Estimated by a model fitted to DFT

## lithium sulfide (110)/KYS2(10-14)
ML-predicted r2SCAN+rVV10 results
work of separation: 0.75 J/m²

## zinc(0001) in contact with barium tungstate (101)
ML-predicted r2SCAN+rVV10 results
remark: this method failed a lab check: a work of adhesion's change between two substrates
work of separation: 0.36 J/m²

## Zr2Ni(110)/tin monosulfide (100)
ML-predicted r2SCAN+rVV10 results
remark: this method failed a lab check: work of separation
work of separation: 2.41 J/m²

## Bi2GeTe4(0001)/Bi2Te2Se(0001)
ML-predicted r2SCAN+rVV10 results
work of separation: 0.3 J/m²

## copper gallium sulfide (110)/SrCeN2(10-14)
ML-predicted r2SCAN+rVV10 results
work of separation: 1.13 J/m²

## red lead (100)/sodium bromide (110)
ML-predicted r2SCAN+rVV10 results
work of separation: 0.42 J/m²

## gold(100)/zirconium molybdate (001)
ML-predicted r2SCAN+rVV10 results
remark: this method failed a lab check: work of separation
work of separation: 0.49 J/m²

## tin(101)/TaVO5(100)
ML-predicted r2SCAN+rVV10 results
remark: this method failed a lab check: work of separation
work of separation: 0.39 J/m²

## Fm-3m KH(110) on R-3m NaErS2(10-14)
ML-predicted r2SCAN+rVV10 results
work of separation: 0.5 J/m²

## scandium monosilicide (001)/zirconium trisulfide (001)
ML-predicted r2SCAN+rVV10 results
remark: this method failed a lab check: work of separation
work of separation: 1.41 J/m²

## Cmce Ga(100) on P63/mmc Ti(10-11)
ML-predicted r2SCAN+rVV10 results
work of separation: 3.36 J/m²

## LuIr2(111)/Sr3Ti2O7(001)
ML-predicted r2SCAN+rVV10 results
remark: this method failed a lab check: work of separation
work of separation: 1.49 J/m²

## tantalum(111)/thorium monophosphide (100)
ML-predicted r2SCAN+rVV10 results
work of separation: 2.75 J/m²

## CuAl(001)/rhodium(100)
ML-predicted r2SCAN+rVV10 results
work of separation: 4.71 J/m²

## Cmcm TiSi2(010) on Fd-3m MgAl2O4(100)
ML-predicted r2SCAN+rVV10 results
remark: this method failed a lab check: work of separation
work of separation: 2.17 J/m²

## BaPd(111)/tungsten monoboride (001)
ML-predicted r2SCAN+rVV10 results
work of separation: 2.05 J/m²